Output of a DFT surrogate for known or invented materials

| Compound | Symmetry | Case | Theory | Heat capacity weighted anharmonic linewidth percent of frequency |
|---|---|---|---|---|
| MnZr3O8 | R-3m, rhombohedral | 300 K | ML-DFT (r2SCAN) | 2.9 |
| TiAlBi6O12 | P63/mcm, hexagonal | 300 K | ML-r²SCAN+U | 4.7 |